Task: estimate the ML-DFT (r2SCAN) result for Hf2O9P2 (C2/m) (evaluated at temperature T = 300 K).
Answer: isotopically pure lattice thermal conductivity 5.6 W/(m K)

Q: What does ML-DFT (r2SCAN) give for ErK5Mo4O16 (C2/c)?
A: The mean lattice thermal conductivity with one isotope of each element at 300 K by the Boltzmann equation in r2SCAN is 0.70 W/(m K).

Q: What does ML-r2SCAN+rVV10 give for P4Pb5Sb6Se20 (C2)?
A: The mean lattice thermal conductivity with one isotope of each element at 300 K by the Boltzmann equation in r2SCAN is 0.41 W/(m K).

Q: What does ML-DFT (r2SCAN) give for Cu4S8Sn2SrZn (P-42m)?
A: The mean lattice thermal conductivity with one isotope of each element at 300 K by the Boltzmann equation in r2SCAN is 2.68 W/(m K).

Q: What does ML-DFT (r2SCAN) give for Al2TlIn2GaAs6 (C2/m)?
A: The mean lattice thermal conductivity with one isotope of each element at 300 K by the Boltzmann equation in r2SCAN is 6.1 W/(m K).

Q: What does ML-r2SCAN+rVV10 give for Bi2CuInSe5 (P21) (evaluated at temperature T = 300 K)?
A: The isotopically pure lattice thermal conductivity is 0.79 W/(m K).

Task: estimate the ML-r2SCAN+rVV10 result for Mo2S2Se4Si (P-3m1) (temperature: 300).
Answer: mean lattice thermal conductivity with one isotope of each element at 300 K by the Boltzmann equation in r2SCAN 38 W/(m K)

Q: What does ML-r2SCAN+U+rVV10 give for MoPdO4 (C2/m) (at 300 K)?
A: The isotopically pure lattice thermal conductivity is 7.6 W/(m K).